Surrogate-model predictions

ML-predicted DFT-HSE06 predicts that Ca on Si's site next to Y on Si's site in α-quartz SiO2 (P3221) has an E_bind (neutral pair from neutral constituents, energy released on pairing) of 2.36 eV.

ML-DFT-HSE06 gives Y on Hf's site next to interstitial N in monoclinic HfO2 (P21/c) an E_bind (Y_{Hf}⁻ + N_{i}⁺ ⇌ (Y_{Hf}-N_{i})⁰, energy released on pairing) of 0.56 eV.

ML-estimated DFT-HSE06 gives the N-Nb pair (N_{O}–Nb_{In}) in InGaZnO4 (indium gallium zinc oxide) (P2/m, monoclinic) (ordered mixed crystal) an E_bind (Fermi level at the valence band maximum, energy released on pairing) of -2.08 eV.

surrogate DFT-HSE06 predicts that the Be-C pair (Be_{i}–C_{i}) in Si (elemental silicon) has an E_bind (neutral pair from neutral constituents, energy released on pairing) of 2.11 eV.

estimated DFT-HSE06 gives the S-Cu pair (S_{O}–Cu_{i}) in monoclinic gallium sesquioxide an E_bind (S_{O}²⁺ + Cu_{i}²⁺ ⇌ (S_{O}-Cu_{i})⁴⁺, energy released on pairing) of -0.83 eV.

ML-DFT-HSE06 predicts that the Mo-In pair (Mo_{In}–In_{i}) in cubic diindium trioxide has an E_bind (Mo_{In}⁺ + In_{i}²⁺ ⇌ (Mo_{In}-In_{i})³⁺, energy released on pairing) of -0.12 eV.

ML-estimated DFT-HSE06 gives the S-Ta pair (S_{N}–Ta_{Al}) in AlN (aluminium nitride) an E_bind (neutral pair from neutral constituents, energy released on pairing) of 1.1 eV.

ML-predicted DFT-HSE06 predicts that the Cl-Sc pair (Cl_{O}–Sc_{Al}) in α-aluminum(III) oxide (R-3c, rhombohedral) has an E_bind (Fermi level in the middle of the gap, energy released on pairing) of 0.27 eV.

ML-predicted DFT-HSE06 gives a defect pair of a native C interstitial and a vanadium interstitial defect in 4H-carborundum (P63mc, hexagonal) an E_bind (neutral pair from neutral constituents, energy released on pairing) of 3.31 eV.

ML-DFT-HSE06 gives the K-Mo pair (K_{Ga}–Mo_{Ga}) in GaN (gallium mononitride) an E_bind (K_{Ga}²⁻ + Mo_{Ga}⁺ ⇌ (K_{Ga}-Mo_{Ga})⁻, energy released on pairing) of 1.15 eV.

estimated DFT-HSE06 predicts that Ge on Sn's site next to N on O's site in rutile SnO2 (P42/mnm) has an E_bind (Ge_{Sn}⁰ + N_{O}⁻ ⇌ (Ge_{Sn}-N_{O})⁻, energy released on pairing) of -0.04 eV.

ML-estimated DFT-HSE06 gives In on Zr's site next to Nb on Zr's site in monoclinic ZrO2 (P21/c) an E_bind (Fermi level in the middle of the gap, energy released on pairing) of 0.31 eV.

estimated DFT-HSE06 gives the As-P pair (As_{Ga}–P_{Ga}) in GaAs (gallium monoarsenide) an E_bind (As_{Ga}⁰ + P_{Ga}⁺ ⇌ (As_{Ga}-P_{Ga})⁺, energy released on pairing) of 0.41 eV.

ML-predicted DFT-HSE06 gives the Y-vacancy pair (Y_{Zn}–V_{Zn}) in ZnO (zinc monoxide) an E_bind (Y_{Zn}⁺ + V_{Zn}⁰ ⇌ (Y_{Zn}-V_{Zn})⁺, energy released on pairing) of 0.54 eV.

ML-estimated DFT-HSE06 predicts that a defect pair of B replacing Mg and a vanadium interstitial defect in MgO (magnesium monoxide) has an E_bind (B_{Mg}²⁻ + vanadium_{i}⁰ ⇌ (B_{Mg}-vanadium_{i})²⁻, energy released on pairing) of 3.6 eV.

ML-estimated DFT-HSE06 gives interstitial N next to interstitial N in CuAu-I ordered InGaAs2 (P-4m2) (an ordered alloy) an E_bind (Fermi level at the conduction band minimum, energy released on pairing) of 1.64 eV.